Estimates for ideal, clean interfaces

Q: What does ML-r2SCAN+rVV10 give for β-Co(100) with a face-centered cubic Ac(111) overlayer?
A: The work of separation per unit area is 2.91 J m-2.

Task: estimate the ML-r2SCAN+rVV10 result for the MoB(110)/In(101) interface (remark: this method has passed no lab check, and failed one on pairs that react).
Answer: interface separation energy 2.04 J m-2

Task: estimate the ML-r2SCAN+rVV10 result for TaN(101̄0) [P6̄m2] with a cubic LaPd₃(111) overlayer.
Answer: work of separation per unit area 1.89 J m-2

Task: estimate the ML-r2SCAN+rVV10 result for body-centered cubic Na(100) with an inverse perovskite Ti₃AlN(110) overlayer.
Answer: work of separation per unit area 0.99 J m-2

Task: estimate the ML-r2SCAN+rVV10 result for tetragonal MgSiAs₂(101) with a tetragonal AgInS₂(101) overlayer.
Answer: work of separation per unit area 1.08 J m-2

Q: What does ML-r2SCAN+rVV10 give for tetragonal Mo₅Ge₃(110) with a tetragonal TaAs(001) overlayer?
A: The work of separation per unit area is 4.89 J m-2.

Task: estimate the ML-r2SCAN+rVV10 result for P-3m1 Ni2In3(01-11) on Fm-3m PaN(100).
Answer: work of separation per unit area 1.82 J m-2

Q: What does ML-r2SCAN+rVV10 give for Pm-3n Mo3Ga(110) on Fd-3m Bi2Ir2O7(100)?
A: The work of separation per unit area is 3.92 J m-2.

Q: What does ML-r2SCAN+rVV10 give for P4/nmm BaHCl(001) on P63mc CdS(11-20)?
A: The work of separation per unit area is 0.3 J m-2.

Task: estimate the ML-r2SCAN+rVV10 result for cubic CaO(100) with a cubic Nb₃Pt(100) overlayer (remark: this method failed a lab check: work of separation).
Answer: work of separation per unit area 1.62 J m-2

Task: estimate the ML-r2SCAN+rVV10 result for P21/c BaO2H2(001) on R-3m Sr2NI(0001).
Answer: work of separation per unit area 0.24 J m-2

Task: estimate the ML-r2SCAN+rVV10 result for Fm-3m Ac(110) on P63/mmc Ti3Al(20-21).
Answer: work of separation per unit area 2.08 J m-2

Q: What does ML-r2SCAN+rVV10 give for Fm-3m Pd(111) on R-3m Sb2Te3(0001) (remark: this method failed a lab check: work of separation)?
A: The work of separation per unit area is 1.75 J m-2.

Q: What does ML-r2SCAN+rVV10 give for body-centered cubic V(110) with a cubic LiZn(100) overlayer?
A: The work of separation per unit area is 2.77 J m-2.

Q: What does ML-r2SCAN+rVV10 give for Pm-3m HoTl(100) on Pnma SrCaSi(100) (remark: this method failed a lab check: work of separation)?
A: The work of separation per unit area is 1.53 J m-2.

Q: What does ML-r2SCAN+rVV10 give for SiC(100) [F4̄3m] with a tetragonal V₈N(110) overlayer (remark: this method failed a lab check: work of separation)?
A: The work of separation per unit area is 6.33 J m-2.

Q: What does ML-r2SCAN+rVV10 give for tetragonal Nb₅Se₄(110) with a γ-Ni(111) overlayer?
A: The work of separation per unit area is 2.43 J m-2.

Task: estimate the ML-r2SCAN+rVV10 result for I4/mcm Ta2B(211) on Fm-3m LaSe(100).
Answer: work of separation per unit area 2.2 J m-2

Q: What does ML-r2SCAN+rVV10 give for tetragonal Ag₂BaGeS₄(110) with a hexagonal Zn(101̄0) overlayer (remark: this method failed a lab check: work of separation)?
A: The work of separation per unit area is 0.98 J m-2.

Task: estimate the ML-r2SCAN+rVV10 result for Im-3m W(110) on Ibam Ti6Ge5(010).
Answer: work of separation per unit area 4.49 J m-2

Task: estimate the ML-r2SCAN+rVV10 result for defect chalcopyrite ZnIn₂Te₄(100) with a cubic TiN(100) overlayer (remark: this method failed a lab check: work of separation).
Answer: work of separation per unit area 0.57 J m-2

Task: estimate the ML-r2SCAN+rVV10 result for Pm-3m PrCd(100) on Cmcm Sr3Sn2O7(100) (remark: this method failed a lab check: work of separation).
Answer: work of separation per unit area 1.3 J m-2

Task: estimate the ML-r2SCAN+rVV10 result for rutile-type RuO₂(100) with a rhombohedral LiPb(112̄0) overlayer.
Answer: work of separation per unit area 1.82 J m-2

Q: What does ML-r2SCAN+rVV10 give for orthorhombic Ba₂ZnAs₂(010) with a β-Li₃Sb(110) overlayer?
A: The work of separation per unit area is 0.56 J m-2.